Approximate values: calculated results with some random noise added.

For a solid solution of thallium in nickel at a temperature of 500 K, approximate r2SCAN gives the free energy of segregation to grain boundaries as -1.03 eV.
Density functional theory with approximate r2SCAN+rVV10 with HSE06 band edges puts the conduction offset (film less substrate) for a tetragonal mercuric iodide (001)/monoclinic gallium telluride (20-1) stack at about -1.07 eV.
For migration of the Ga_Zn–V_Zn pair in zinc(II) oxide (1- charge state), the approximate HSE06 top of the highest hop in which the guest moves is 1.5 eV.
The hole barrier for a film of Sc3In on silicon(110) (remark: this method failed its lab check), according to approximate r2SCAN with HSE06 band edges, is about 0.19 eV.
The approximate r2SCAN+rVV10 with HSE06 band edges value of the valence offset (film less substrate) for a cubic cadmium sulfide (110)/brownmillerite barium indate (100) stack is 0.21 eV.
The segregation energy at the deepest site for a solid solution of rhodium in tungsten at a temperature of 500 K, according to approximate r2SCAN, is -2.4 eV.
For the hole barrier from the first layer into the second for the AlGaP (Al content 68.75%)/aluminum phosphide heterojunction, coherently strained to (110)-oriented GaP, the approximate HSE06 + SOC value is 0.30 eV.
For a film of rutile ruthenium dioxide (110) on tetragonal titanium aluminide (001), the work of separation expected from approximate r2SCAN+rVV10 is about 6.39 J/m².
The binding energy (positive if they attract) (S_O(+8) + Si_Hf(0) → S_O–Si_Hf(+8)) obtained with approximate HSE06 for a defect pair of a substitutional S impurity at the O site and a substitutional Si impurity at the Hf site in monoclinic hafnium dioxide (remark: the host may rearrange around S_O–Si_Hf(+8); S_O–Si_Hf(+8) may not be converged; S_O(+8) may not be converged; a level of S_O–Si_Hf may be missing) is 2.95 eV.
Entry for monolayer SnS on Cu(111): approximate r2SCAN+rVV10 unrelaxed work of separation = 1.25 J/m².
Within approximate r2SCAN, the migration barrier (along [0 0 1]) for interstitial vanadium diffusion in trigonal germanium oxide (P3121, α-quartz, 2+ charge state, unpaired electrons: 3) comes to 0.47 eV.
